Surrogate-model predictions

Within estimated r²SCAN, vacancy-assisted diffusion of substitutional beryllium on hafnium sites in polar orthorhombic HfO<sub>2</sub> (Pca2<sub>1</sub>) (6- charge state) is found to have a migration barrier of 1.91 eV. Magnesium diffusing interstitially in 4H-CSi (P6<sub>3</sub>mc) (neutral charge state) was studied in surrogate HSE06, where its migration barrier equals 1.98 eV.